Properties predicted by machine learning (not calculations)

CoGa2N3 (#115)
functional: ML-r²SCAN
plasma frequency: 2.16 eV

AlN(10-10) on BeO2H2(001)
functional: ML-r2SCAN+rVV10 with HSE06 band edges
valence offset (film less substrate): 2.33 eV

ScCu2Ga on Si(111), with segregated Sc
functional: ML-r²SCAN
interface energy: -0.21 J/m²

Ca2DyInS5 (#36)
functional: ML-r2SCAN+rVV10
hole mass: 1.21 m_e

Cr2Mg2O25Rh11V (#147)
functional: ML-r2SCAN+U
hole mass: 5.8 m_e

Ti2CdNiH2O8 (P1), (1-10) surface
functional: ML-r²SCAN
ionization potential: 5.96 eV

Co2Ge2Hf (#139), (001) facet
functional: ML-r²SCAN
surface energy: 1.46 J/m2

Ba3Li2Si2 (#166), (01-15) facet
functional: ML-r²SCAN
work function: 2.33 eV

CaO8TeZr2 (#65), Pt_Te
functional: ML-HSE
remark: further charges may be stable
transition level above valence band (0/-1): 0.96 eV

ZnSc2S4 (Pnma)
functional: ML-r²SCAN
electronic permittivity by r2SCAN: 6.64

amorphous Al52Si36Ti12 oxide
functional: ML-r²SCAN
remark: a learned potential made the glass
estimated gap with tail states: 3.13 eV

BeFe2O4 (Fd-3m), interstitial H, in the growth that favours it most
functional: ML-r2SCAN with HSE06 band edges
remark: further charges may be stable
formation energy with Fermi level in mid gap: 0.73 eV